monolayer BiOBr on Cd(10-10) / ML-r2SCAN+rVV10 / unrelaxed interfacial cleavage energy: 0.28 J m⁻²
La0.5Y0.5ScO3/LaInO3 on GdScO3(001) / an ML model of a dielectric-dependent hybrid with spin–orbit coupling (remark: this method failed a lab check) / conduction band step from La0.5Y0.5ScO3 to LaInO3: -1.22 eV
amorphous Te48Nb41Al11 oxide / ML-r2SCAN+rVV10 (remark: a learned potential made the glass) / per-atom formation energy: -2.08 eV atom⁻¹
Cd1 Li1 O2 Rb1 [I-4m2, No. 119] / ML-r2SCAN+rVV10 / Tr(κ_L)/3 of the isotopically pure material at 300 K (BTE, r2SCAN functional): 2.35 W/(m K)